Estimates, from a fitted model

# ML-estimated phononic thermal conductivity [W/(m K)]; ML-estimated thermal conductivity [W m⁻¹ K⁻¹]; ML-estimated rigidity [GPa]; ML-estimated volume per atom [Å³]; ML-estimated Debye temperature θ_D [K]
Be2EuSb2, 6.6 6.6 34 22.7 269
LiScV0.1As1.9O7, 2.58 3.62 42 12.50 473
Ca5InAlSb6, 1.02 1.11 24 29.4 233
Cu1.6732Ni0.1068Se, 1.04 0.81 22 16.68 218
CrSeS3, 5.3 3.11 17 20.9 248
Pt4Zr5Ni, 4.30 13.6 52 18.17 255
Ga2CeLi, 3.74 9.0 34 20.9 272
Ta2Sr3Se8, 0.82 0.64 20 26.4 189
InLaBa2Te5, 0.62 0.56 17 36.4 168
EuMg2InSb3, 1.14 1.50 22 29.9 200
Ag2Ga2P3, 1.71 2.26 33 18.85 283
La0.89Fe4Sb9.616As2.404, 1.58 1.78 62 21.3 319
Nb0.516Ta0.344MnAs, 7.4 8.0 74 15.18 339
Ga2FeTe, 2.51 3.25 31 19.25 242
In2Mg2Yb, 3.17 33.3 23 25.4 216
SrRb2S2, 1.75 1.64 13 33.8 205